Neural-network predictions for possibly hypothetical materials (not first-principles results).

compound; symmetry; method; estimated band gap [eV]
LiZr4TiCo5Sb4Te2; P3m1, #156; ML-hybrid DFT (HSE06); 0.7
Bi24MoGeO40; P23; ML-HSEsol; 2.3